Surrogate-model predictions

With ML-predicted r2SCAN+rVV10, we obtain for a film of hexagonal GaN(0001)A on trigonal ZrS2(0001) a work of separation of 1.4 J/m². With ML-predicted r2SCAN+rVV10, we obtain for a film of orthorhombic GeSe(100) on rock-salt LuN(100) a work of separation of 0.75 J/m². With ML-predicted r2SCAN+rVV10, we obtain for I4/mmm ZrH2(112) on P63/mmc Re(10-11) a work of separation of 3.65 J/m². With ML-predicted r2SCAN+rVV10, we obtain for a film of mullite-type Bi2Al4O9(010) on antifluorite Mg2Si(110) a work of separation of 0.68 J/m². With ML-predicted r2SCAN+rVV10, we obtain for P63/mmc Re(10-10) on P213 RhSi(100) a work of separation of 3.89 J/m². With ML-predicted r2SCAN+rVV10, we obtain for a film of C15 ZrW2(110) on rhombohedral BiAlO3(11-20) (remark: this method failed a lab check: work of separation) a work of separation of 4.41 J/m². Calculations on a film of cubic TmAu(111) on orthorhombic CaCl2(110) with ML-predicted r2SCAN+rVV10 (remark: this method failed a lab check: work of separation) yield a work of separation of 0.72 J/m². With ML-predicted r2SCAN+rVV10, we obtain for a film of cubic BP(111)B on hexagonal MoTe2(0001) a work of separation of 0.41 J/m².